{"compound": "Re4Ti3C5", "space_group": "R-3m", "method": "ML-r²SCAN", "imaginary part of the dielectric function at 633 nm": 23.7}
{"compound": "W3Zn5Al4Y2", "space_group": "P4/n", "method": "ML-r²SCAN", "imaginary part of the dielectric function at 633 nm": 21.7}
{"compound": "SbNi6As3P", "space_group": "P-6m2", "method": "ML-r²SCAN", "imaginary part of the dielectric function at 633 nm": 15.8}
{"compound": "Au5ZnCa6", "space_group": "P-31m", "method": "ML-r²SCAN", "imaginary part of the dielectric function at 633 nm": 4.2}
{"compound": "Ni4Ti3Y", "space_group": "R-3m", "method": "ML-r²SCAN", "imaginary part of the dielectric function at 633 nm": 16.5}
{"compound": "Rh4Pt4Pd3NiV4", "space_group": "R-3m", "method": "ML-r²SCAN", "imaginary part of the dielectric function at 633 nm": 42.6}
{"compound": "Ga2ZnCu5", "space_group": "Immm", "method": "ML-r²SCAN", "imaginary part of the dielectric function at 633 nm": 12.2}
{"compound": "SnCu2Sc2", "space_group": "P4/mbm", "method": "ML-r²SCAN", "imaginary part of the dielectric function at 633 nm": 20.5}